* TiGa2Ni4Zn in R-3m: ML-DFT (r2SCAN) ε2^inter(3 eV) 15.9